ML-r2SCAN meta-GGA predicts that GaAu$_{3}$BaS$_{4}$ in P2$_{1}$/c has a mean energy of the longitudinal polar phonons of 17.5 meV.